Neural-network predictions for possibly hypothetical materials (not simulated directly).

BiSc2F3 (space group I4mm) by ML-r²SCAN => shear modulus 27 GPa